Surrogate-model predictions for possibly hypothetical materials (not calculations)

Pd(111) bonded to MgCO₃(101̄4) (calcite type) / ML-r2SCAN+rVV10 with HSE06 band edges / electron Schottky barrier 3.28 eV